A machine-learned model estimated all of the following values to approximate the stated functional; they are not calculations or measurements. Some random noise has been added.

For the segregation energy (negative when the best interface site is more stable than a site inside the semiconductor) for a single C interstitial at the buried interface of a-Si0.7Ge0.3O2-covered Si(001) (remark: an idealized interface; a learned potential made the glass), the surrogate r2SCAN value is -0.3 eV.
Note on Au_{Ge}-Oᵢ in zinc-blende SiGe (ordered arrangement of the alloy atoms): binding energy E_b for neutral pair from neutral constituents (isolated defects minus complex) with surrogate HSE06 is 0.4 eV.
In the surrogate HSE06 description of Li on Ga's site next to interstitial Li in zinc-blende GaSb (F-43m), the binding energy Eb (energy released on pairing) for neutral pair from neutral constituents is about 1.3 eV.
What does surrogate HSE06 give for the Eb for neutral pair from neutral constituents (energy released on pairing) of the Ta–Au complex (Taᵢ–Auᵢ) in elemental silicon? 0.7 eV.
In this work, the work of separation for Ag(001) in contact with β-gallia-structured Ga2O3(100) across an interface containing 2.8 O atoms per square nanometre (remark: not checked against measurements) at the surrogate r2SCAN level is 0.8 J/m^2.
With exchange and correlation described by surrogate r2SCAN, the dopant segregation energy for a single Cr interstitial located at the SiGe(001)/V5Si3 boundary (remark: an idealized interface) is -3.26 eV.
